Estimated by a model fitted to DFT

4H-silicon carbide, Lu atom occupying a C lattice site next to Ni at an interstitial site; ML-estimated HSE06; pair binding energy (> 0 is attractive) for (Lu_C–Ni_i)⁺¹ formed from Lu_C⁺¹ + Ni_i⁰ 1.34 eV
baddeleyite-type hafnium oxide, Sc atom occupying a Hf lattice site next to a Si atom occupying a Hf lattice site; ML-HSE06; pair binding energy (> 0 is attractive) for (Sc_Hf–Si_Hf)⁺² formed from Sc_Hf⁺¹ + Si_Hf⁺¹ 0.48 eV
IGZO (P2/m), antisite Ga on the Zn sublattice next to a Sc atom occupying a Ga lattice site, chemically ordered alloy; surrogate HSE06; pair binding energy (> 0 is attractive) for (Ga_Zn–Sc_Ga)⁺¹ formed from Ga_Zn⁺¹ + Sc_Ga⁰ 0.04 eV
wurtzite zinc oxide, Al atom occupying a Zn lattice site next to a Hf atom occupying a Zn lattice site; ML-HSE06; pair binding energy (> 0 is attractive) for neutral defects -0.87 eV